A fitted model's guesses for possibly hypothetical materials.

At the ML-r2SCAN+rVV10 level, monolayer BiOI on Os(10-10) shows an unrelaxed interfacial cleavage energy of 0.83 J/m².

At the ML-r2SCAN+rVV10 level, ML BiOBr supported on Cu(110) shows an unrelaxed interfacial cleavage energy of 0.55 J/m².

According to ML-r2SCAN+rVV10, ML InSe supported on IrO2(110) has an unrelaxed interfacial cleavage energy of 0.65 J/m².

According to ML-r2SCAN+rVV10, monolayer α-In2Se3 (tetrahedral In down) on Al(100) has an unrelaxed interfacial cleavage energy of 0.29 J/m².